YVO4(110) (I4_1/amd)/BaSiO3(001) (P2_12_12_1) by ML-r2SCAN+rVV10 with HSE06 band edges -> valence band lineup (YVO4 measured from BaSiO3) -0.49 eV
ZnY3Te2 (Immm, #71), neutral Vac_Te, Te-rich conditions by ML-r2SCAN+rVV10 -> formation enthalpy 4.35 eV